ML estimates for possibly hypothetical materials (not first-principles results):

| Formula | Space group | Theory | Remark | ω$_{max}$(Γ) [cm^-1] |
|---|---|---|---|---|
| orthorhombic GaAlY$_{2}$La$_{2}$N$_{6}$ | Cmc2$_{1}$, no. 36 | ML-r2SCANh | without LO-TO splitting | 727 |